Machine-learning estimates, not calculations

monoclinic HfO2, Cd on Hf's site next to Sr on Hf's site by ML-estimated HSE06 → binding energy (positive if they attract) (Cd_Hf(-1) + Sr_Hf(0) → Cd_Hf–Sr_Hf(-1)) 1.19 eV
germanium, S-on-Ge substitution directly beside the Cl interstitial by ML-predicted HSE06 → binding energy of the pair in charge state +1 1.67 eV
tetragonal SnO, aluminum at a tin site next to an extra, interstitial cobalt atom by ML-HSE06 → binding energy associated with Al_Sn(-1) + Co_i(+2) → Al_Sn–Co_i(+1) 0.97 eV
monoclinic ZrO2, nearest-neighbour pair of the P-on-Zr substitution and the Zr_i defect by estimated HSE06 → binding energy evaluated at the host's own trapped hole's level 0.36 eV
rutile GeO2, In on Ge's site next to a vacancy of O by ML-estimated HSE06 → charge-conserving binding energy for In_Ge(-1) + v_O(+2) → In_Ge–v_O(+1) 1.15 eV
wurtzite AlN in P63mc, single Mn atom replacing Al directly beside a single Fe interstitial by ML-predicted HSE06 → binding energy (positive if they attract) (between neutral defects) 2.45 eV
zinc-blende ZnTe, interstitial Be atom with Ta at a site normally held by Zn as its nearest neighbour by ML-HSE06 → pair binding energy at total charge +1 0.49 eV
Hf0.5Zr0.5O2 in hafnia's polar orthorhombic form, with Hf and Zr in alternate (001) planes, single Ge atom replacing Hf next to the Zn-on-Zr substitution by ML-predicted HSE06 → complex binding energy, Ge_Hf(-2) + Zn_Zr(-2) → Ge_Hf–Zn_Zr(-4) -0.18 eV
2H-MoS2 in P63/mmc, missing S atom paired with an extra, interstitial N atom by ML-predicted HSE06 → binding energy for v_S(-1) + N_i(0) → v_S–N_i(-1) 2.22 eV
CaF2 in Fm-3m, Zr occupying one Ca site next to an extra Mn atom between lattice sites by estimated HSE06 → binding energy associated with Zr_Ca(+2) + Mn_i(+1) → Zr_Ca–Mn_i(+3) -0.37 eV
wurtzite GaN, nearest-neighbor pair of a Fe atom at an interstitial site and C on the Ga site by ML-HSE06 → fixed-charge binding energy for C_Ga(+1) + Fe_i(+1) → C_Ga–Fe_i(+2) 0.83 eV
zinc-blende ZnS, Se_S substitutional defect next to one O atom in place of a host S atom by estimated HSE06 → complex binding energy, O_S(0) + Se_S(0) → O_S–Se_S(0) 0.13 eV
crystalline InGaZnO4, with Ga and Zn ordered in rows, Hf_In-Re_Zn complex by surrogate HSE06 → energy released by the reaction Hf_In(+1) + Re_Zn(+2) → Hf_In–Re_Zn(+3) -0.43 eV
α-Al2O3 in R-3c, complex of Sb substituting for Al and substitutional Sr on the Al sublattice by ML-predicted HSE06 → binding energy (Fermi level at mid-gap) 1.13 eV
cassiterite (SnO2), Si_Sn substitution paired with an extra, interstitial H atom by ML-HSE06 → neutral binding energy 0.49 eV
β-Ga2O3, single Ca atom replacing Ga directly beside Na on the Ga sublattice by ML-HSE06 → Fermi-level-dependent binding energy at the host's own trapped hole's level 0.9 eV
silicon, N on Si's site next to interstitial Fe by estimated HSE06 → energy gain upon N_Si(0) + Fe_i(+1) → N_Si–Fe_i(+1) 1.02 eV
4H-SiC, F in place of one C atom paired with O in place of one C atom by ML-predicted HSE06 → binding energy of the +2 complex 0.57 eV
bulk 2H-WS2, one Ag atom in place of a host W atom directly beside a single Ta atom replacing W by estimated HSE06 → binding energy in the neutral charge state 0.36 eV
MgO in Fm-3m, first-neighbour pair formed by substitutional Ti on the Mg site and the C_Mg substitutional defect by ML-HSE06 → charge-conserving binding energy for C_Mg(+1) + Ti_Mg(+1) → C_Mg–Ti_Mg(+2) 1.04 eV
zinc-blende AlAs, nearest-neighbour configuration of the Na_Al substitutional defect and a single In atom replacing Al by estimated HSE06 → defect-pair binding energy for In_Al(0) + Na_Al(-2) → In_Al–Na_Al(-2) -0.03 eV
rhombohedral LaAlO3 in R-3c, complex formed by a nickel interstitial and a vanadium interstitial by surrogate HSE → E_bind (energy released on pairing) for Ni_i^+ + vanadium_i^2+ ⇌ (Ni_i-vanadium_i)^3+ 0.08 eV
wurtzite ZnO in P63mc, B on the Zn sublattice as a nearest neighbour of one Cu atom in place of a host Zn atom by ML-HSE06 → binding energy in the neutral charge state 0.51 eV
diamond, phosphorus atom occupying a carbon site paired with interstitial hydrogen by estimated HSE06 → binding energy associated with P_C(+1) + H_i(-1) → P_C–H_i(0) 1.49 eV